Estimates, from a fitted model

# ML-estimated fundamental gap [eV]; ML-estimated bulk modulus [GPa]
In0.8Y1.2O3 (indium yttrium oxide) (space group P-3m1) = 3.98, 160
Tb2S2.85O0.15 (space group Pnma) = 2.67, 90
BrHg3S4Sb = 2.27, 28
NaAg3Se2 (sodium silver selenide) = 0.93, 43
Ba3VFe3Si2O14 = 2.48, 90
Cs3Cd2Br7 (cesium cadmium bromide) = 3.98, 16
Sr3Ga2N4 (strontium gallium nitride) (space group C2/c) = 2.44, 100
Rb7Tl3Ag2Cl18 (rubidium thallium silver chloride) = 1.99, 19
Ga2SiBi2O8 = 3.52, 100
BaMg2Ge2O7 = 5.13, 79
SrGe0.2Si0.8O3 = 6.13, 90
SrCaSiS4 = 3.91, 43
Ca0.1Sn0.9Se (calcium tin selenide) = 0.81, 40
Sr3V2Te4O16 = 2.92, 54
BSb0.7P0.3 = 1.60, 130
NaZn4In5Te12 (sodium zinc indium telluride) = 1.48, 28
K3Ag8S6 = 1.31, 39
Li2Ga3CuSe6 (lithium gallium copper selenide) = 2.23, 51
Br0.03Cl0.97Rb = 8.18, 17
K2Sc3Ge3TiSe12 = 1.28, 31
Cs3Bi1.1Sb0.9Br9 = 2.39, 14
K5Sb3Te7S3 = 1.09, 17
C0.85N0.15 = 2.74, 90
Y3LiGeTe7 (space group P63) = 0.96, 41
AuNiSnSe3 = 0.70, 51
F = 6.13, 4.0
Ba0.8Ca0.2MnB2O5 = 4.00, 75
Na3Zr2Fe3S7 = 1.17, 47
Cs0.96Li0.04F (cesium lithium fluoride) = 9.65, 24
Gd0.97La0.03H3 (gadolinium lanthanum hydride) = 2.52, 78
MgEuTe4O10 = 2.71, 56
Cs5AlAs4Se12 = 1.70, 13